Estimates, from a fitted model

For each compound: ML-estimated Debye characteristic temperature [K]; ML-estimated enthalpy of formation from the elements [eV/atom]
intermetallic Nb0.47Ta0.53 = 255 -0.05
intermetallic Ca5Tl5In4 (P4nc, #104) = 188 -0.43
Ca2TiH2O5 (Pbca, #61) = 480 -2.73
SmCu3Mn4O12 (samarium copper manganese oxide) = 558 -1.85
ZrAu2Ge (zirconium gold germanide) = 181 -0.55
SrNiGa2 = 273 -0.50
LaV6Bi6 = 224 -0.23
LaPt3Si0.01As0.99 = 208 -0.97